Values estimated by a neural network (not simulated directly):

We ran ML-HSE06 + SOC on the interface of In0.25Ga0.75As0.1875Sb0.8125 with Al0.875Ga0.125As0.1875Sb0.8125 grown on GaSb(001) (remark: this method failed a lab check) and found that its electron barrier from the first layer into the second is 0.7 eV.
When KTa0.75Nb0.25O3/Sr0.5Ca0.5SnO3 on GdLuO3(001) is calculated with an ML model of a dielectric-dependent hybrid + SOC (remark: this method failed a lab check), the hole barrier from the first layer into the second is 0.6 eV.
When the interface between YSb and Si(001) is calculated with ML-r²SCAN, the interface energy is 1.0 J/m².
When Cs2CaCu6O2(AsO4)4 in C2 is calculated with ML-r²SCAN, the energy of formation is -1.4 eV per atom.